| Compound | Space group | Method | Formation energy from the elements [eV/atom] |
|---|---|---|---|
| W2MoOsSi3 | Cmcm, orthorhombic | ML-r2SCAN | -0.27 |